ML-r²SCAN gives Ba₃Sn₂O₅S₂(001) in I4/mmm, #139 an ionization energy of 5.51 eV. an ML model of a learned potential gives amorphous Si₀.₇₆Y₀.₁₉Sr₀.₀₅O₁.₈₅₅ a mass density of 2.86 g cm⁻³. ML-r2SCAN with HSE06's shift predicts that amorphous As₇₈S₁₁Sb₁₁ (remark: a learned potential made the glass; this method failed a lab check) has a predicted optical band gap (Tauc) of 0.71 eV. ML-r2SCAN with HSE06 band edges predicts that a barium atom occupying a rubidium lattice site in Rb₄ThMo₄O₁₆ (rubidium thorium molybdenum oxide) in C2/c, #15 (remark: further charges may be stable) has a donor level (1+/0) above Ev of 4.09 eV. ML-r²SCAN gives the (110) surface of WFe2UP2 in Pmn21 a surface energy of 1.82 J/m^2. ML-HSE06 predicts that BaPt(YO₃)₂ in R3̄m, #166 has a predicted electronic band gap of 3.80 eV. ML-r²SCAN predicts that the neutral oxygen vacancy in CuBi₃O₆ (copper bismuth oxide) in R3̄, #148 (O-rich) has an E_form of 0.78 eV. ML-r²SCAN predicts that the (120) facet of Mg₃MoN₄ (magnesium molybdenum nitride) in Pmn2₁, #31 has a surface energy of 1.30 J/m^2. ML-HSE06 on a learned potential's paths gives O migration by the vacancy mechanism in La3InO6 in R-3 (charge: -2, path: the easiest) a diffusion energy barrier of 0.73 eV. ML-r2SCAN+rVV10 predicts that Rb₃WN₃ (rubidium tungsten nitride) in Cc, #9 has a formation energy per atom of -0.56 eV/atom. ML-r2SCAN+rVV10 with HSE06 band edges predicts that the MnPt(101)/hexagonal BN(0001) contact (remark: this method failed a lab check) has an electron injection barrier of 2.95 eV. ML-r²SCAN predicts that Sr₂ZrPdO₆ (strontium zirconium palladium oxide) in C2/m, #12 has a bulk modulus of 170 GPa. ML-r²SCAN gives amorphous SiO₂/HfO₂ with a mixed-oxide dipole layer (75% Rb, 25% P) (remark: a learned potential made the glass; this method failed a lab check; the HfO2 is largely crystalline) a Vt shift of -1.677 V. ML-r²SCAN predicts that CuTi on amorphous HfSiO4 (remark: a learned potential made the glass) has an unrelaxed interfacial separation energy per unit area of 2.28 J/m^2. ML-r²SCAN predicts that Al₃Si (aluminum silicide) in P4/mmm, #123 has a predicted electronic band gap of 0.00 eV. ML-r2SCAN+rVV10 gives InCl₄ (indium chloride) in C2/m, #12 a hole eff. mass of 6.0 m_e. ML-r²SCAN gives Bi₃Te₄ (bismuth telluride) in P3̄m1, #164 a bulk modulus of 23.0 GPa. ML-r²SCAN predicts that intermetallic Cr₃Co in Pm3̄n, #223 has a formation energy per atom of 0.24 eV/atom. ML-r2SCAN+rVV10 with HSE06 band edges predicts that Ta₃N₅(001) covered by ZnTe(100) has a hole barrier from the film into the substrate of 1.18 eV. ML-r2SCAN+rVV10 with HSE06 band edges predicts that the CoB(110)/Sr₃Ti₂O₇(001) contact (remark: this method failed a lab check) has an electron injection barrier of 0.53 eV. ML-r²SCAN predicts that Ba₂Sr₄Sn₂NF in P1̄, #2 has a high-frequency dielectric constant of 13.0. ML-r2SCAN with hybrid band edges gives the interface between a-Ho₀.₇Si₀.₃O₁.₄₁N₀.₁₆ and GaN (remark: a learned potential made the glass; this method failed a lab check; 4f levels left out) a CBO (insulator relative to the semiconductor) of 2.07 eV. ML-r²SCAN predicts that BaV₃Ag₂Sb₂Se₉ in C2/m, #12 has a formation energy per atom of -0.79 eV/atom. ML-r²SCAN gives Hf8Pu4N3 in C2/m a G of 66 GPa.